Estimates, from a fitted model

Table. ML-estimated bulk modulus [gigapascals].
Lu$_2$Ru$_2$O$_7$ = 210
MoC = 350
Ni$_2$Sb = 150
Rb$_5$Pb$_6$Cl$_{17}$ = 19
AlSe$_2$ = 23
Ag0.5Re0.5 = 180
Ni$_3$Se = 140
IrMn$_7$ = 120
Cs$_2$B$_6$O$_5$ = 36
NiSnSe$_2$ = 57
N$_{0.3}$Mo$_{0.7}$ = 320
Cd(BrO$_3$)$_2$ = 25
Sr3In4O9 = 120
Sc$_{1.75}$Eu$_{0.25}$Ti$_2$O$_7$ [Fd$\bar{3}$m] = 210
Eu$_2$Cu$_2$Ag$_4$O$_7$ = 100
Cs$_4$Cd$_2$Fe$_2$Se$_7$ = 20
Sc$_4$PdCl = 75
La$_{23}$C$_6$ = 39
Mn$_3$RuSn = 110
MoB$_3$ [P$\bar{6}$m2] = 270
TmAs$_4$ = 66
Al$_2$Ag = 100
Zr3Si = 110
Cu3C = 140